Estimates for ideal, clean interfaces

{"formula": "cubic HoTl (111)/4H SiC (0001)A", "xc": "ML-estimated r2SCAN+rVV10", "remark": "this method failed a lab check: work of separation", "work of separation [J/m²]": 3.74}
{"formula": "α-W (100)/tetragonal Nb3Si2 (110)", "xc": "ML-estimated r2SCAN+rVV10", "work of separation [J/m²]": 5.61}
{"formula": "hexagonal BaAgSb (0001)/trigonal SrMg2Sb2 (0001)", "xc": "ML-estimated r2SCAN+rVV10", "work of separation [J/m²]": 0.84}
{"formula": "tetragonal ZnGeAs2 (110)/cubic CdF2 (110)", "xc": "ML-estimated r2SCAN+rVV10", "work of separation [J/m²]": 1.16}
{"formula": "tetragonal Ta2Si (211)/skutterudite IrSb3 (110)", "xc": "ML-estimated r2SCAN+rVV10", "remark": "this method failed a lab check: work of separation", "work of separation [J/m²]": 2.82}
{"formula": "hexagonal Tb (10-11)/D88 Ti5Si3 (0001)", "xc": "ML-estimated r2SCAN+rVV10", "work of separation [J/m²]": 2.87}
{"formula": "I-42d CuAlSe2(110) on R-3m NaTmS2(0001)", "xc": "ML-estimated r2SCAN+rVV10", "work of separation [J/m²]": 0.29}
{"formula": "Cu(111) on WSi2(101) (molybdenum disilicide structure)", "xc": "ML-estimated r2SCAN+rVV10", "remark": "this method has passed no lab check, and failed one on pairs that react", "work of separation [J/m²]": 3.38}
{"formula": "CsCl-type NdZn (100)/hexagonal YGa2 (0001)", "xc": "ML-estimated r2SCAN+rVV10", "work of separation [J/m²]": 2.42}
{"formula": "trigonal BaMg2P2 (0001)/cubic RbF (100)", "xc": "ML-estimated r2SCAN+rVV10", "work of separation [J/m²]": 0.67}
{"formula": "Fe (110) bonded to ZrSiO4 (101)", "xc": "ML-estimated r2SCAN+rVV10", "remark": "this method failed a lab check: a work of adhesion's change between two substrates", "work of separation [J/m²]": 1.68}
{"formula": "tetragonal TaO2 (110)/bcc K (110)", "xc": "ML-estimated r2SCAN+rVV10", "work of separation [J/m²]": 0.92}
{"formula": "trigonal Ta2C (01-11)/bcc Na (110)", "xc": "ML-estimated r2SCAN+rVV10", "work of separation [J/m²]": 1.37}
{"formula": "Pm-3m RuAl(110) on Pm-3m NbRh3(100)", "xc": "ML-estimated r2SCAN+rVV10", "work of separation [J/m²]": 4.95}
{"formula": "orthorhombic VB (010)/orthorhombic InS (010)", "xc": "ML-estimated r2SCAN+rVV10", "remark": "this method failed a lab check: work of separation", "work of separation [J/m²]": 3.05}
{"formula": "Sr (001) bonded to NbN (110)", "xc": "ML-estimated r2SCAN+rVV10", "remark": "this method has passed no lab check, and failed one on pairs that react", "work of separation [J/m²]": 2.31}
{"formula": "α-SrBr2 (001)/scheelite CaWO4 (001)", "xc": "ML-estimated r2SCAN+rVV10", "work of separation [J/m²]": 0.54}
{"formula": "B27-TiB (001)/δ-ZnCl2 (010)", "xc": "ML-estimated r2SCAN+rVV10", "remark": "this method failed a lab check: work of separation", "work of separation [J/m²]": 2.13}
{"formula": "β-Ta2N (0001)/orthorhombic Ge2ON2 (010)", "xc": "ML-estimated r2SCAN+rVV10", "remark": "this method failed a lab check: work of separation", "work of separation [J/m²]": 4.89}
{"formula": "trigonal Pr2O3 (0001)/hexagonal K3P (10-10)", "xc": "ML-estimated r2SCAN+rVV10", "work of separation [J/m²]": 0.37}
{"formula": "orthorhombic SrSi6N8 (010)/hexagonal MnTe (10-12)", "xc": "ML-estimated r2SCAN+rVV10", "work of separation [J/m²]": 1.17}
{"formula": "orthorhombic BaAg2 (011)/hexagonal Pt2B (0001)", "xc": "ML-estimated r2SCAN+rVV10", "work of separation [J/m²]": 2.38}
{"formula": "mullite-type Bi2Al4O9 (100)/rutile CoF2 (100)", "xc": "ML-estimated r2SCAN+rVV10", "work of separation [J/m²]": 0.4}
{"formula": "orthorhombic PdGe (111)/hexagonal AuSn (10-10)", "xc": "ML-estimated r2SCAN+rVV10", "work of separation [J/m²]": 1.82}